1. YInAl2 (Ama2): ML-r2SCAN meta-GGA reflectivity at 450 nm 63.2 %
2. CsTlAl2Br8 (cesium thallium aluminum bromide) (R-3, no. 148): ML-r2SCAN+rVV10 valence-band separation E_v1 − E_v2 0.086 eV
3. Li2PtH4 (lithium platinum hydride) (I4/mmm, no. 139): ML-r2SCAN meta-GGA electron eff. mass (ab plane) 0.41 m0
4. Zn6In9Ga20Sn6Pt4 (C2, no. 5): ML-r2SCAN meta-GGA negative of the ratio of the real to the imaginary part of the permittivity at 633 nm 0.61
5. MoAgAs (P63mc): ML-r2SCAN meta-GGA imaginary part of the dielectric constant due to interband transitions at 1 eV 21.7
6. I4/mmm In(110) on Pnma ThSe2(001): ML-r2SCAN+rVV10 with HSE06 band edges (remark: this method failed a lab check) p-type Schottky barrier 0.83 eV
7. Al9Fe8Ni6Ge3 (aluminum iron nickel germanide) (P4/mmm, no. 123): ML-r2SCAN meta-GGA calculated density 6.68 g cm⁻³
8. Y2NiOs2Pt intermetallic (I4mm, no. 107): ML-r2SCAN meta-GGA V/N 18.0 A^3/atom
9. RaSrBr4 (R-3m): ML-r2SCAN meta-GGA band gap E_g neglecting spin-orbit coupling (r2SCAN) 5.01 eV
10. BaLa2MnSe5 (barium lanthanum manganese selenide) (I4/mcm, no. 140), (101)-oriented surface, from the bulk band edges: ML-HSE06 hybrid DFT CBM depth below vacuum 3.37 eV
11. Mg9Ag2Sn3Pt (P4/mmm): ML-r2SCAN meta-GGA electronic density of states at the Fermi level N(E_F) 0.292 per eV per atom
12. MgNb2O4 (magnesium niobium oxide) (Pbcm, no. 57), (010)-oriented surface, from the bulk band edges: ML-HSE06 hybrid DFT CBM depth below vacuum 0.84 eV